Output of a DFT surrogate for real and hypothetical materials:

When In3SiTe3AsS4 (No. 20) is calculated with ML-HSE06 with spin-orbit coupling where it matters, over all directions, the electron band mass is 0.40 m_0.
When Cs2UO2Br4 (dicesium uranyl tetrabromide) (No. 12) is calculated with ML-r²SCAN+rVV10, the electron band mass is 33 m_0.